Predictions of a model fitted to DFT for real and hypothetical materials.

Task: estimate the ML-r²SCAN result for BaUF$_5$ (P4/mmm).
Answer: average electron effective mass 3.2 m₀